# Approximate values from a learned model

TaSc$_{3}$Sb$_{2}$O$_{10}$ (space group C2/c, #15); ML-r2SCAN meta-GGA; average electron effective mass: 1.26 m_e
AgKO (space group I4/mmm, #139), (100) surface plane, from the bulk band edges; ML-r2SCAN meta-GGA; ionization energy: 3.66 eV
Zn$_{0.4375}$Cd$_{0.5625}$Se/In$_{0.25}$Ga$_{0.75}$As interface (substrate: AlP$_{0.6875}$Sb$_{0.3125}$(001)); ML-HSE06 + SOC (remark: this method failed a lab check); valence band offset of Zn$_{0.4375}$Cd$_{0.5625}$Se with respect to In$_{0.25}$Ga$_{0.75}$As: -0.80 eV
HgMnSe$_{2}$O$_{8}$ (space group P-1, #2); ML-r2SCAN meta-GGA; hole mass: 7.5 m_e
lithium metaborate (space group P6$_{3}$mc, #186), (0001) surface plane; ML-r2SCAN meta-GGA; surface formation energy: 0.81 J/m2
Cu$_{3}$NbSe$_{4}$(110) (P-43m) on BaSnO$_{3}$(110) (Pm-3m); ML-r²SCAN+rVV10 (remark: this method failed a lab check); W$_{sep}$: 0.99 J/m2
Hf2Mo4TaFe2 (space group P-1); ML-r2SCAN meta-GGA; unscreened plasma frequency: 2.91 eV
face-centered cubic silver, dilute-limit Sc incorporation; ML-r2SCAN meta-GGA; solution enthalpy referenced to the pure solute element: -0.50 eV
MoYN$_{3}$ (space group Pna2$_{1}$, #33), Mo/Y site exchange, charge: 0; ML-r2SCAN meta-GGA; antisite pair formation energy (nearby sites): 3.49 eV
Se$_{0.78}$Te$_{0.15}$W$_{0.07}$ glass; ML-r2SCAN meta-GGA (remark: a learned potential made the glass); static relative permittivity ε$_{r}$: 13.0
Ta$_{0.65}$Ba$_{0.35}$O$_{x}$ glass; ML-r²SCAN with HSE06's shift (remark: a learned potential made the glass; this method failed a lab check); predicted Tauc gap: 5.07 eV
silicon tantalum magnesium oxynitride glass (Si$_{0.48}$Ta$_{0.37}$Mg$_{0.15}$O$_{1.17}$N$_{0.576}$); ML-r2SCAN meta-GGA (remark: a learned potential made the glass); energy of formation (E$_{form}$): -2.23 eV atom⁻¹